Machine-learning estimates, not calculations

a Mo₃Ge(110)/ScAl₃(111) stack was studied in ML-predicted r2SCAN+rVV10, where its work of separation equals 3.87 J/m².

P63/mmc RhTe(10-10) on I-42d AgGaS2(101) was studied in ML-predicted r2SCAN+rVV10 (remark: this method failed a lab check: work of separation), where its work of separation equals 0.49 J/m².

an IrGe₄(10-11)/MnSb(10-10) stack was studied in ML-predicted r2SCAN+rVV10, where its work of separation equals 1.42 J/m².

Pm-3n Mo3Si(110) on P-6m2 TaN(10-10) was studied in ML-predicted r2SCAN+rVV10, where its work of separation equals 3.28 J/m².

a Mg(0001)/In(110) stack was studied in ML-predicted r2SCAN+rVV10, where its work of separation equals 1.13 J/m².

Within ML-predicted r2SCAN+rVV10, P42/mnm TiO2(101) on Pbcm PbO(100) is found to have a work of separation of 0.41 J/m².

a TiGa₃(101)/KBr(110) stack was studied in ML-predicted r2SCAN+rVV10 (remark: this method failed a lab check: work of separation), where its work of separation equals 0.48 J/m².

Within ML-predicted r2SCAN+rVV10, a hexagonal GaN(10-10)/tetragonal GeO₂(101) stack is found to have a work of separation of 1 J/m².

Within ML-predicted r2SCAN+rVV10, Pm-3m HfRu(100) on P-4m2 CdZnTe2(001) [zincblende (100)] (remark: this method failed a lab check: work of separation) is found to have a work of separation of 2.1 J/m².

a hexagonal MoS₂(0001)/Mg₂Sn(110) stack was studied in ML-predicted r2SCAN+rVV10, where its work of separation equals 0.38 J/m².

a TaAs₂(20-1)/Na₄OI₂(001) stack was studied in ML-predicted r2SCAN+rVV10 (remark: this method failed a lab check: work of separation), where its work of separation equals 0.32 J/m².

Within ML-predicted r2SCAN+rVV10, a Hf₂Ge(101)/LaCu₂(10-11) stack is found to have a work of separation of 2.59 J/m².

Within ML-predicted r2SCAN+rVV10, a Ni₃Ge(111)/YPd₃(111) stack is found to have a work of separation of 3.24 J/m².

Within ML-predicted r2SCAN+rVV10, P63/mmc Er(0001) on R-3m Bi2Te2S(0001) (remark: this method failed a lab check: work of separation) is found to have a work of separation of 1.99 J/m².

Within ML-predicted r2SCAN+rVV10, a SrF₂(110)/Cs₂TeCl₆(110) stack is found to have a work of separation of 0.19 J/m².

Within ML-predicted r2SCAN+rVV10, a ZnTe(111)A/Ca₂PI(0001) stack is found to have a work of separation of 0.85 J/m².